ScNbC$_{2}$ (P6$_{3}$/mmc) by ML-DFT (r2SCAN) → shear modulus 154 GPa
CaPtMgZn (R3m) by ML-DFT (r2SCAN) → shear modulus 24.5 GPa
amorphous aluminum hafnium oxynitride (Hf/(Al+Hf) = 0.37, N/(N+O) = 0.32) by ML-r²SCAN+rVV10 (remark: a learned potential made the glass) → formation energy -2.74 eV/atom
LaAlBr6 (P-1), (010) surface by ML-DFT (r2SCAN) → ionization energy 7.66 eV